A fitted model's guesses for real and hypothetical materials (not simulated directly).

- Al(111)/CoSi$_2$(111) stack: ML-r2SCAN+rVV10 (remark: this method failed a lab check) separation work 2.47 J/m²
- MgIn$_7$B$_8$IrO$_{24}$ (space group No. 36): ML-r2SCAN meta-GGA shear elastic modulus 76 GPa
- SrV4O11 (space group C2/m): ML-r2SCAN meta-GGA B$_0$ 40.7 GPa
- CaZn$_4$S$_5$ (space group No. 198): ML-r2SCAN+rVV10 predicted energy gap 2.74 eV